Mn2Rh3Ge [No. 164], (11-21) slab; ML-DFT-r2SCAN; work function Φ: 4.3 eV
W(110) on YAlO3(100) (orthorhombic perovskite structure); ML-r2SCAN+rVV10 (remark: this method failed a lab check); W_sep: 1.8 J/m2
PtSb contact to β-Ga2O3(010); ML-DFT-r2SCAN; interface energy: 1.6 J/m2
MgZnNiPtS4 [No. 102], T = 300 K; ML-DFT-r2SCAN; lattice thermal conductivity κ_pure of isotopically pure material: 10 W/(m·K)
C13H8ClNO3 [No. 2]; ML-r2SCAN+rVV10; shear modulus of elasticity: 6 GPa
CaNpF6 [No. 225], (211) slab; ML-DFT-r2SCAN; specific surface energy: 0.6 J/m2
Ti2(TaO4)2(SO4) [Cc]; ML-DFT-HSE06; estimated band gap: 4.3 eV
Zr4Fe2In4Sn [P2/m], (10-1) surface; ML-DFT-r2SCAN; work function Φ: 4.2 eV
tantalum containing dissolved sulfur at 900 kelvin; ML-DFT-r2SCAN; grain boundary segregation free energy: -2.3 eV
NaTa0.5Sb0.5O3/LaAl0.75Y0.25O3 heterostructure, coherently strained to (001)-oriented SrTiO3; an ML model of a dielectric-dependent hybrid+SOC (remark: this method failed a lab check); VBO (NaTa0.5Sb0.5O3 relative to LaAl0.75Y0.25O3): -0.6 eV
ordered W0.5Mo0.5SiP3 [No. 164], (0001) slab, from the bulk band edges; ML-DFT-HSE06; IP: 5.4 eV
ordered Sn0.5Ge0.25Si0.25 [No. 10], (20-1) slab; ML-r2SCAN+D4; specific surface energy: 0.9 J/m2
amorphous In36Ge26Te23Se15; ML-DFT-r2SCAN (remark: a learned potential made the glass); static dielectric constant: 28
AlAsSb (Sb fraction 0.625)/ZnSe heterostructure, coherently strained to (110)-oriented GaSb; ML-HSE06+SOC (remark: this method failed a lab check); CBO (ZnSe relative to AlAs0.375Sb0.625): -0.9 eV
dicobalt germanide (Co2Ge) [No. 62], Co diffusing interstitially, path: the easiest; ML-r2SCAN on a learned potential's paths; activation barrier for hopping: 0.6 eV
CaMn(AlO3)2 [No. 148], neutral missing O atom, O-rich chemical potentials; ML-r2SCAN+rVV10; energy of formation: 4.1 eV
amorphous SiO2–ZrO2–Al2O3–MgO (51.4 mol% SiO2, 26.8 mol% ZrO2, 11.7 mol% Al2O3, 10.1 mol% MgO); ML-r2SCAN with HSE06's shift (remark: a learned potential made the glass; this method failed a lab check); estimated Tauc bandgap E_g: 5.7 eV
Sc2Hg(SeO3)4 [P21/c], Hg and Sc on each other's sites, charge: 0; ML-DFT-r2SCAN; formation energy of a pair of neighbouring anti-site defects: 1.4 eV
CoAl(110) on top of Si3N4(10−10) (β-silicon nitride structure); ML-r2SCAN+rVV10 with HSE06 band edges; φ_Bn: 3.5 eV
ZrRu3Ga2 [No. 164]; ML-DFT-r2SCAN; formation energy from the elements: -0.6 eV atom⁻¹
Cr(BF4)2 [C2/c]; ML-r2SCAN+U; shear modulus of elasticity: 7 GPa
Al0.4375Ga0.5625As/In0.0625Al0.9375As0.75P0.25 on GaAs(001); ML-HSE06+SOC (remark: this method failed a lab check); VBO (Al0.4375Ga0.5625As relative to In0.0625Al0.9375As0.75P0.25): 0.4 eV
amorphous In20Ga14Ge66 (at.%); ML-r2SCAN+rVV10 (remark: a learned potential made the glass); Young modulus: 68 GPa
IrB26N27 [Cm], temperature: 300; ML-r2SCAN+rVV10; Tr(κ_L)/3 of the isotopically pure material at room temperature (BTE, r2SCAN functional): 102 W/(m·K)
LaPt4In4 [No. 194]; ML-DFT-r2SCAN; formation energy from the elements: -0.8 eV atom⁻¹
BaNi9 [I4/m]; ML-DFT-r2SCAN; formation energy from the elements: 0.1 eV atom⁻¹
Ca5GeP2 [No. 19], (100) slab; ML-DFT-r2SCAN; IP: 2.5 eV
CaSi on diamond(111); ML-r2SCAN with HSE06 band edges (remark: this method failed a lab check); φ_Bn: 3.9 eV
Ac6Zn4O13 [No. 8]; ML-r2SCAN+U; m_h*: 1.4 m_0
RhSn2 contact to Cd2SeTe(001); ML-DFT-r2SCAN; interface energy: 0.7 J/m2
V3W2C [No. 213], neutral missing vanadium atom, V-rich chemical potentials; ML-DFT-r2SCAN; energy of formation: 3.5 eV
NbHf2TiN4 [No. 115], (001) slab; ML-DFT-PBEsol; work function Φ: 2.5 eV